# Properties predicted by machine learning for real and hypothetical materials

ML-r2SCAN run on WV/a-Al2O3 interface (remark: a learned potential made the glass; this method failed a lab check) finished: effective work function (EWF) = 3.94 eV
ML-r2SCAN run on Fe3Os on amorphous ZrO2 (remark: a learned potential made the glass; this method failed a lab check) finished: effective work function (EWF) = 4.40 eV